# Surrogate-model predictions for possibly hypothetical materials (not simulated directly)

orthorhombic F4ORb2Te in Cmcm, no. 63 was studied in ML-r²SCAN shifted to the HSE06 gap, where its birefringence Δn at long wavelengths equals 0.06.
a PtBi contact on AlGaSb2(001) was studied in ML-r²SCAN with HSE06 band edges (remark: this method failed a lab check), where its p-type barrier height equals 0.3 eV.
Within ML-HSE, tetragonal AgCa2F8La in P4/mmm, no. 123 is found to have a predicted direct band gap with SOC of 5.3 eV.
Within ML-r²SCAN shifted to the HSE06 gap, triclinic B44C3 in P1, no. 1 is found to have an energy at which direct absorption first reaches 10 per micrometre of 3.3 eV.
CoTiW2S6 in P63 was studied in ML-r²SCAN+rVV10, where its elastic constant C44 equals 47 GPa.
tetragonal AlMo6Ta8W3 in P-4m2, no. 115 was studied in ML-r²SCAN, where its absorptive part ε_2 of the interband dielectric function averaged from 800 to 2500 nm equals 55.
trigonal CaCl6InK in P-31c, no. 163 was studied in ML-r²SCAN, where its band gap E_g neglecting spin-orbit coupling (r2SCAN) equals 4.6 eV.
orthorhombic C6O7Rb2 in Pnnm, no. 58 was studied in ML-HSE, where its bandgap calculated with spin–orbit coupling (SOC) equals 3.7 eV.
monoclinic Bi2Na2PdSe6 in C2/m, no. 12 was studied in ML-r²SCAN shifted to the HSE06 gap, where its energy at which direct absorption first reaches 10 per micrometre equals 1.5 eV.
Within ML-r²SCAN, orthorhombic AlCoSr2 in Amm2, no. 38 is found to have a volume-normalized absorption cross section of a small nanosphere in water (700–1350 nm) of 7.4 μm²/μm³.
Sc3Cu4Ge4 in Immm was studied in ML-r²SCAN, where its DOS(E_F) equals 0.20 per eV per atom.
Within ML-r²SCAN+rVV10, rhombohedral AlGdS6Sr3 in R-3c, no. 167 is found to have a m_n* parallel to the (001) plane of 2.1 mₑ.
a-In22.4Al8.9Sn7.3O61.5 was studied in ML-r²SCAN+rVV10 (remark: a learned potential made the glass), where its average cation coordination number equals 5.4.
rhombohedral CrRh6Ru in R3m, no. 160 was studied in ML-r²SCAN, where its interband ε_2 at 1.5 eV equals 55.
Within ML-r²SCAN, monoclinic CaF5Ru in C2/c, no. 15 is found to have a c-axis hole mass m_h,c of 2.3 mₑ.
Within ML-HSE, orthorhombic MoO7RbRe in Cmc21, no. 36 is found to have a refr. index of 1.8.
Within ML-r²SCAN+U, tetragonal CaFeMgO6Sn in P4mm, no. 99 is found to have an absorptive part ε_2 of the interband dielectric function averaged from 800 to 2500 nm of 4.
orthorhombic AlGaMn3Si2 in Imm2, no. 44 was studied in ML-r²SCAN, where its interband ε_2 at 2 eV equals 18.
monoclinic Ba2BeBiO6 in P21/c, no. 14 was studied in ML-r²SCAN, where its F_vib including zero-point energy at 298 K equals 12 meV/atom.
Within ML-r²SCAN, tetragonal ordered Ti0.5Hf0.5O2 in I41md, no. 109 (calculated at 300 K) is found to have a 50% quantile of the κ_L-weighted phonon frequency distribution of 82 cm⁻¹.
Within ML-r²SCAN, triclinic B12CuO24PdSr4 in P-1, no. 2 is found to have a constant-volume specific heat (Cv, 298 K) of 0.58 J/(g K).
trigonal Ga2Hf4SnZr in P3, no. 143 was studied in ML-r²SCAN, where its θ_Debye equals 297 K.
Na6CoBr8 in R-3m was studied in ML-r²SCAN+U, where its energy distance to the next-lowest conduction band with the same spin orientation equals 0.4 eV.
Within ML-r²SCAN shifted to the HSE06 gap, monoclinic CaFLaO4 in Cm, no. 8 is found to have an ideal solar cell efficiency η (thickness L = 0.5 μm, direct absorption) of 0 %.
orthorhombic B72Mg35Th in Amm2, no. 38 was studied in ML-r²SCAN, where its elastic constant C33 equals 306 GPa.
cubic Cl6Fr2LiSb in Fm-3m, no. 225 was studied in ML-HSEsol, where its predicted direct band gap equals 4.2 eV.
monoclinic B4CLa3Mn4Mo in C2/m, no. 12 was studied in ML-r²SCAN, where its real part of the dielectric function at 633 nm equals 3.
orthorhombic Ca4N5NiTa3 in Pmm2, no. 25 was studied in ML-r²SCAN, where its interband ε_2 at 0.5 eV equals 17.
Within ML-r²SCAN, tetragonal Ca2MgPt4Sn3 in P-4m2, no. 115 is found to have a Pugh's ductility index (B/G) of 6.9.
Within ML-r²SCAN with HSE06 band edges, IrGa on Si(110) (remark: this method failed a lab check) is found to have a p-type barrier height of 0.5 eV.
Within ML-r²SCAN+rVV10, orthorhombic MgNi2OSb2Sr in Immm, no. 71 is found to have a F_vib including zero-point energy at 50 K of 34 meV/atom.
YPd2Ge3 in I4/mmm was studied in ML-r²SCAN, where its interband ε_2 at 2 eV equals 16.